# Output of a DFT surrogate for possibly hypothetical materials

formula & space group & system & functional & remark & result \\
\hline
a-Ge25S75 & - & - & ML-r2SCAN+D3 & a learned potential made the glass & formation energy -0.19 eV/atom \\
Zr2O(SO4)3 & R-3c & - & ML-r2SCAN meta-GGA & - & static dielectric constant 9.8 \\
In0.125Ga0.875P/GaAs0.875P0.125 heterojunction grown on GaAs(001) & - & - & ML-HSE06+SOC & this method failed a lab check & hole barrier from the first layer into the second -0.28 eV \\
chalcopyrite CuAlTe2 & - & (110) slab & ML-r2SCAN meta-GGA & - & ionization potential 5.12 eV \\
ML Bi2Te3/Ta2Se & - & - & ML-r2SCAN+rVV10 with HSE06 band edges & this method failed a lab check & electron barrier -0.73 eV \\
NaScMgN2 & P3m1 & - & ML-r2SCAN meta-GGA & - & bulk modulus 98 GPa \\
monolayer GaSe on TiTe2 & - & - & ML-r2SCAN+rVV10 & - & unrelaxed work of separation 0.25 J/m² \\
Cs2NaVS4 & Fddd & at T = 300 K & ML-r2SCAN+rVV10 & - & isotopically pure lattice thermal conductivity 0.46 W/(m K) \\
amorphous As7Y2Zn91 alloy & - & - & ML-r2SCAN+rVV10 & a learned potential made the glass & Young's modulus 67 GPa \\
amorphous SiO2/HfO2 interface modified by an oxide layer of 75 at.% Ga and 25 at.% In on a cation basis & - & - & ML-r2SCAN meta-GGA & a learned potential made the glass; this method failed a lab check; the HfO2 is largely crystalline & threshold shift 0.047 V \\
Ba2Ir3FeSn4 & P-4m2 & - & ML-r2SCAN meta-GGA & - & predicted band gap 0.00 eV \\
HfTi2O6 & P42/mnm & - & ML-r2SCAN+U & - & shear modulus 111 GPa \\
KNaTiF6 & P-3m1 & - & ML-r2SCAN meta-GGA & - & mean electron effective mass 46 electron masses \\
BiSbTe3 & R3m & interstitial H & an ML model of the study of a defect (r2SCAN+rVV10, against HSE06's band edges) & further charges may be stable & defect's formation energy in mid-gap, under the growth that favours it 1.59 eV \\
In2Nb2O7 & P1 & (1-10) slab & ML-r2SCAN meta-GGA & - & adsorption energy of H by r2SCAN -0.16 eV \\
α-BaSn(PO4)2 & - & Sb(Sn) defect & ML-HSE06 hybrid DFT & further charges may be stable & transition level above valence band (+1/0) 3.72 eV \\
BrF5 & Cmc2_1 & (100) slab & ML-r2SCAN+rVV10 & - & surface energy 0.11 J/m² \\
Sr4MgCuTe2O12 & P-1 & - & ML-r2SCAN+U & - & hole mass 4.3 m_e \\
LaC2BrO6 & C2/c & - & ML-r2SCAN+rVV10 & - & hole mass 6.4 m_e \\
PbTeO & C2/m & - & ML-r2SCAN meta-GGA & - & plasma frequency 2.03 eV \\
PdSn on ZnSe(001) & - & - & ML-r2SCAN meta-GGA & - & interface energy 0.98 J/m² \\
amorphous 49.6Al2O3–24.3Ta2O5–26.1PbO (mol%) & - & - & ML-r2SCAN+rVV10 & a learned potential made the glass & density 5.81 g/cm³ \\
trigonal Ge2Sb2Te5(0001)/trigonal B2O3(01-11) interface & - & - & ML-r2SCAN+rVV10 with HSE06 band edges & - & valence offset (film less substrate) 5.14 eV \\
LiGdMgWO6 & P2_1 & - & ML-r2SCAN and HSE06 & - & electronic permittivity 3.91 \\
β-Al0.75Ga1.25O3/β-In0.25Ga1.75O3 heterojunction grown on β-Al0.5Ga1.5O3(−201) & - & - & an ML model of a dielectric-dependent hybrid+SOC & this method failed a lab check & electron barrier from the first layer into the second -0.68 eV \\
Na2In2TeS6 & C2/m & - & ML-HSE06 hybrid DFT & - & electronic permittivity 6.60 \\
NH4Br & P-43m & - & ML-r2SCAN+rVV10 & - & mean electron effective mass 0.36 electron masses \\
CaNbO2 & P2_1/m & - & ML-r2SCAN+U, with HSE06's ε∞ & - & static dielectric constant 14.0 \\
ML Bi2Te3/Rh(111) & - & - & ML-r2SCAN+rVV10 with HSE06 band edges & this method failed a lab check & electron barrier -0.59 eV \\
R-3c Ga2O3(01-12) on P-3m1 BaMg2Sb2(10-11) & - & - & ML-r2SCAN+rVV10 & this method failed a lab check & work of separation 1.17 J/m² \\
Hf8As7PN24 & P-1 & - & ML-r2SCAN meta-GGA & - & mean electron effective mass 1.22 electron masses \\
SrMg3Te2Cl4 & I-42m & - & ML-G0W0 with spin-orbit coupling & - & predicted band gap 4.43 eV \\